Calculated results with some random noise added

1. θ-Al2O3, complex of Hf substituting for Al and a Mg_Al substitution: approximate HSE06 reaction energy gain for Hf_Al(+1) + Mg_Al(-1) → Hf_Al–Mg_Al(0) 0.85 eV
2. β-Si3N4 (P63/m), B_Si-O_N pair: approximate HSE06 (remark: the host may rearrange around O_N(0)) binding energy, neutral complex from neutral partners 5.33 eV
3. polar orthorhombic HfO2 (Pca21), substitutional nitrogen on the oxygen sublattice paired with nitrogen replacing an oxygen atom: approximate HSE06 association energy for N_O(+1) + N_O(+2) → N_O–N_O(+3) 3.34 eV
4. silicon, Au on Si's site next to B on Si's site: approximate HSE06 neutral complex dissociation energy 0.81 eV
5. 4H-SiC, Ti_Si-N_i complex: approximate HSE06 (remark: Ti_Si–N_i can rearrange into a lower defect; N_i can rearrange into a lower defect) equilibrium binding energy at mid-gap 1.63 eV
6. wurtzite AlN (P63mc), nearest-neighbor pair of a Sc atom occupying an Al site and Be in place of one Al atom: approximate HSE06 binding energy (positive if they attract) (Fermi level at the conduction band's bottom) -0.12 eV
7. wurtzite GaN, nearest-neighbor pair of S replacing a N atom and Ca on the Ga site: approximate HSE06 energy gain upon Ca_Ga(0) + S_N(+1) → Ca_Ga–S_N(+1) -0.33 eV